Within ML-r2SCAN with HSE06's shift, B$_{0.45}$Si$_{0.44}$Zr$_{0.11}$O$_{1.497}$N$_{0.185}$ glass (remark: a learned potential made the glass; this method failed a lab check) is found to have an estimated optical gap E$_{opt}$ from Tauc extrapolation of 5.2 eV. Within ML-r2SCAN+rVV10, LiI(111) [Fm-3m]/MgSiAs$_2$(101) [I-42d] (remark: this method failed a lab check) is found to have an interfacial work of separation of 0.5 J/m^2. Within ML-r2SCAN, quasi-harmonic to first order, MgSe in #216 is found to have a r2SCAN-calculated average linear thermal expansivity at T = 300 K of 6 ppm/°C. ZrNi on 4H-SiC(000-1) was studied in ML-r2SCAN with HSE06 band edges (remark: this method failed a lab check), where its electron barrier height equals 1.7 eV. Within ML-G0W0 with spin-orbit coupling, FSiO3 in C2/c is found to have an estimated bandgap of 8.9 eV. Within ML-r2SCAN+rVV10 with HSE06 band edges, a WSi$_2$(110) contact to single-layer α-In$_2$Se$_3$ (octahedral In down) (remark: this method failed a lab check) is found to have an electron barrier height of -0.5 eV. Within ML-r²SCAN, Rh$_4$Mg$_8$B in #227 is found to have an α$_V$/3 at 300 K of 11 ppm/°C. Within ML-HSE, ScBr in #166 is found to have an estimated bandgap of 0.1 eV. Rh$_4$CuHf$_5$CaSr in #139 was studied in ML-r²SCAN, where its ħω_p equals 3.3 eV. BaRbAs in #129 was studied in ML-r2SCAN+rVV10, where its formation energy equals -0.9 eV/atom. Within an ML model of the study of adsorption in HSE06+D4 (starting from r2SCAN's structures), the (010) Mg$_6$CaBa$_5$ surface in #71 is found to have a CO adsorption energy (HSE06+D4) of -1.3 eV. Within ML-r2SCAN+rVV10, Ge$_{55}$Se$_{45}$ glass (remark: a learned potential made the glass) is found to have a Young's modulus of elasticity of 36 GPa. Within ML-r2SCAN+rVV10, the wolframite-type MgWO$_4$(010)–V(110) interface (remark: this method failed a lab check) is found to have an interfacial work of separation of 1.9 J/m^2. Within ML-HSE, a Mg atom occupying a La lattice site (Mg$_{\mathrm{La}}$) in Bi$_4$Cu$_3$La$_3$ in #220 (remark: further charges may be stable) is found to have a (−1/0) defect level above the top of the valence band of 0.0 eV. Within ML-r2SCAN+rVV10, amorphous In35Ga33Ag21Zn11 oxide (remark: a learned potential made the glass) is found to have a density of 6.4 g/cm^3. Within ML-r2SCAN+rVV10, the Ta-terminated TaN(0001) (tungsten carbide type)–Pt$_3$Sn(111) interface (remark: this method failed a lab check) is found to have an interfacial work of separation of 5.2 J/m^2.